Within ML-HSE06, CsHfS3 in C2/m is found to have an estimated VBM–CBM gap of 2.6 eV. CsCuHfTe₃ in P2₁/m was studied in ML-HSE06, where its estimated VBM–CBM gap equals 0.6 eV. Within ML-G0W0 with spin-orbit coupling, Ba₄GeSb₄ in P2₁/c is found to have an estimated VBM–CBM gap of 0.8 eV. Within ML-HSE06, Al8SiO14 in Pmc21 is found to have an estimated VBM–CBM gap of 5.4 eV. BeGa₂As₂Se in Pmn2₁ was studied in ML-HSE06, where its estimated VBM–CBM gap equals 1.9 eV. Within ML-HSE06, Ba₂MgNpO₆ in Fm3̄m is found to have an estimated VBM–CBM gap of 4.0 eV. Eu₁₀Tl₅As₂P₃O₃₅ in R3̄m was studied in ML-HSE06, where its estimated VBM–CBM gap equals 2.0 eV. Hg₅(SH)₂S₃BrCl in Cm was studied in ML-HSE06+D3, where its estimated VBM–CBM gap equals 2.0 eV. Within ML-DD-r2SCANH with spin-orbit coupling, Mg₁₆TeSe₃O₁₂ in Pmm2 is found to have an estimated VBM–CBM gap of 3.7 eV. EuCu₃O₄ in Pm3̄n was studied in ML-HSE06, where its estimated VBM–CBM gap equals 0.0 eV. ZrCrRuAl in F-43m was studied in ML-HSE06, where its estimated VBM–CBM gap equals 0.6 eV. Within ML-HSE06, Sc₄Mg₅Ni₂ in P2/m is found to have an estimated VBM–CBM gap of 0.0 eV. Zr8In4Sn9Ge3 in Pm was studied in ML-HSE06, where its estimated VBM–CBM gap equals 0.0 eV. Within ML-HSE06, C₆H₆ClN₅ in P2₁/m is found to have an estimated VBM–CBM gap of 3.9 eV. Within ML-DD-RSH-CAM with spin-orbit coupling, HgCd₂Te₂O in Cmc2₁ is found to have an estimated VBM–CBM gap of 0.7 eV. Mg₄Cd₃Se₂S₅ in I4̄m2 was studied in ML-HSE06, where its estimated VBM–CBM gap equals 2.8 eV.